Machine-learning estimates for known or invented materials (not first-principles results):

When Fm-3m CsF (100) deposited on Pnma MoO3 (100) is calculated with ML-r2SCAN+rVV10 (remark: this method failed a lab check), the work of separation is 0.19 J/m². We ran ML-r2SCAN+rVV10 on I-4 ZnIn2Te4 (100) deposited on P3221 SiO2 (01-11) (remark: this method failed a lab check) and found that its work of separation is 0.59 J/m².